compound	space group	theory	result
C20H18I4W4O2	P-1	ML-r²SCAN+rVV10	me* (DOS) 6 m0
AlP/Zn0.8125Cd0.1875S0.875Se0.125, (001) orientation, at the in-plane lattice constant of Al0.875Ga0.125P	-	ML-HSE06 + spin-orbit coupling	estimated band gap of Zn0.8125Cd0.1875S0.875Se0.125 2.8 eV